Estimates for ideal, clean interfaces

formula  functional  remark  work of interfacial separation [J/m²]
Ti3AlC2(0001) grown on InSb(111)B  ML-estimated r²SCAN+rVV10  this method failed a lab check: work of separation  3.2
Im-3m Mo(100) on Pmn21 Cu2CdSiSe4(010)  ML-estimated r²SCAN+rVV10  this method failed a lab check: work of separation  2.5
TaNi2(110) grown on RbTmS2(10-11)  ML-estimated r²SCAN+rVV10  this method failed a lab check: work of separation  1.3
Nb2B3(010) grown on Ga(111)  ML-estimated r²SCAN+rVV10  -  3.3